Machine-learning estimates, not calculations

{"formula": "cubic NaCl(100)/tetragonal MgAs4(101) junction", "xc": "ML-predicted r²SCAN+rVV10", "work of separation [J/m²]": 0.38}
{"formula": "hexagonal TiB2(10-11)/tetragonal NbP(001) junction", "xc": "ML-predicted r²SCAN+rVV10", "work of separation [J/m²]": 4.01}
{"formula": "Pm-3n V3Ge(110) on Pm-3m ZrRu(110)", "xc": "ML-predicted r²SCAN+rVV10", "work of separation [J/m²]": 4.49}
{"formula": "Fm-3m Au(110) on P213 PdGa(100)", "xc": "ML-predicted r²SCAN+rVV10", "work of separation [J/m²]": 2.36}
{"formula": "rock-salt InTe(110)/α-W(110) junction", "xc": "ML-predicted r²SCAN+rVV10", "work of separation [J/m²]": 2.51}
{"formula": "tetragonal TiSb2(110)/hexagonal WC(10-11) junction", "xc": "ML-predicted r²SCAN+rVV10", "work of separation [J/m²]": 3.14}
{"formula": "AlB2-type YbSi2(11-20)/tetragonal Ti5Si4(100) junction", "xc": "ML-predicted r²SCAN+rVV10", "work of separation [J/m²]": 2.74}
{"formula": "film of Pb(001) on TaC(110)", "xc": "ML-predicted r²SCAN+rVV10", "remark": "this method has passed no lab check, and failed one on pairs that react", "work of separation [J/m²]": 2.09}